Learned estimates of DFT results for materials that may not exist (not first-principles results):

1L PtSe2 in contact with RuAl (110) was studied in ML-r2SCAN+rVV10, where its work per unit area to rigidly separate the interface equals 1.8 J/m². Within ML-r2SCAN+rVV10, monolayer ZrS3 on ZrSiSe is found to have a work per unit area to rigidly separate the interface of 0.3 J/m². 1L PtS2 in contact with TiC (100) was studied in ML-r2SCAN+rVV10, where its work per unit area to rigidly separate the interface equals 0.7 J/m². Within ML-r2SCAN+rVV10, 1L InSe in contact with TiN (110) is found to have a work per unit area to rigidly separate the interface of 2.4 J/m². Within ML-r2SCAN+rVV10, 1L WSe2 in contact with Ag (110) is found to have a work per unit area to rigidly separate the interface of 0.7 J/m². 1L BiOBr in contact with Ni (100) was studied in ML-r2SCAN+rVV10, where its work per unit area to rigidly separate the interface equals 0.7 J/m². Within ML-r2SCAN+rVV10, 1L WSe2 in contact with Pt (110) is found to have a work per unit area to rigidly separate the interface of 1.4 J/m². Within ML-r2SCAN+rVV10, 1L Bi2Se3 in contact with Ir (100) is found to have a work per unit area to rigidly separate the interface of 3.3 J/m². Within ML-r2SCAN+rVV10, 1L GaTe in contact with Nb (110) is found to have a work per unit area to rigidly separate the interface of 1.4 J/m². Within ML-r2SCAN+rVV10, 1L HfS2 in contact with Ir (100) is found to have a work per unit area to rigidly separate the interface of 2.0 J/m². 1L GaS in contact with Pd (111) was studied in ML-r2SCAN+rVV10, where its work per unit area to rigidly separate the interface equals 1.2 J/m². Within ML-r2SCAN+rVV10, 1L SnSe2 in contact with Ag (100) is found to have a work per unit area to rigidly separate the interface of 1.1 J/m². Within ML-r2SCAN+rVV10, 1L MoSSe (S side down) in contact with Sb (01-12) is found to have a work per unit area to rigidly separate the interface of 0.4 J/m². 1L MoSe2 in contact with Ag (111) was studied in ML-r2SCAN+rVV10, where its work per unit area to rigidly separate the interface equals 0.7 J/m². 1L HfS2 in contact with Ti3C2Cl2 was studied in ML-r2SCAN+rVV10, where its work per unit area to rigidly separate the interface equals 0.2 J/m². monolayer PtSe2 on PdBi2 was studied in ML-r2SCAN+rVV10, where its work per unit area to rigidly separate the interface equals 0.4 J/m². Within ML-r2SCAN+rVV10, 1L SnS in contact with VS2 is found to have a work per unit area to rigidly separate the interface of 0.4 J/m². Within ML-r2SCAN+rVV10, 1L MoS2 in contact with CoSi2 (111) is found to have a work per unit area to rigidly separate the interface of 0.4 J/m². monolayer WSSe (Se side down) on Sb(0001) was studied in ML-r2SCAN+rVV10, where its work per unit area to rigidly separate the interface equals 0.2 J/m². 1L Bi2Te3 in contact with Au (100) was studied in ML-r2SCAN+rVV10, where its work per unit area to rigidly separate the interface equals 0.9 J/m². 1L WSe2 in contact with In (101) was studied in ML-r2SCAN+rVV10, where its work per unit area to rigidly separate the interface equals 0.4 J/m². Within ML-r2SCAN+rVV10, monolayer WSi2N4 on VN(100) is found to have a work per unit area to rigidly separate the interface of 0.4 J/m². Within ML-r2SCAN+rVV10, monolayer h-BN on Cd(10-10) is found to have a work per unit area to rigidly separate the interface of 0.3 J/m². 1L MoS2 in contact with RhTe2 was studied in ML-r2SCAN+rVV10, where its work per unit area to rigidly separate the interface equals 0.3 J/m².